Machine-learning estimates, not calculations

formula, theory, remark, work of separation [J/m^2]
C2/m Ni3Sn4(001) grown on Fm-3m Rb2TeCl6(110), ML-estimated r²SCAN+rVV10, this method failed a lab check: work of separation, 0.37
Im-3m Ta(111) grown on Fm-3m Co2MnSn(111), ML-estimated r²SCAN+rVV10, -, 5.09
Fm-3m Rh(110) grown on I4/mmm Dy2O2Te(101), ML-estimated r²SCAN+rVV10, this method failed a lab check: work of separation, 1.9
P4_2/mnm ZnF2(100) grown on P4/nmm BaHI(001), ML-estimated r²SCAN+rVV10, -, 0.56
F-43m ScPtSb(110) grown on P2_13 ZrOS(110), ML-estimated r²SCAN+rVV10, -, 1.21
Fm-3m Ca(110) grown on Pm-3m Ba3SnO(110), ML-estimated r²SCAN+rVV10, -, 0.8
R-3m Y2C(10-14) grown on C2/m CuAl(11-2), ML-estimated r²SCAN+rVV10, -, 2.43
I4/mmm Pt2Si(112) grown on Fd-3m MgCu2(110), ML-estimated r²SCAN+rVV10, -, 3.32
P63/mmc Hf2S(10-10) on Pnma LaInO3(110), ML-estimated r²SCAN+rVV10, this method failed a lab check: work of separation, 2.09
Fm-3m Ca(100) on Pm-3m HfIr3(111), ML-estimated r²SCAN+rVV10, -, 2.5
Pm-3m ScPt(110) grown on I4_1md TaP(001), ML-estimated r²SCAN+rVV10, -, 3.65
Pm-3n Nb3Pt(110) grown on Pnma BaI2(100), ML-estimated r²SCAN+rVV10, this method failed a lab check: work of separation, 0.94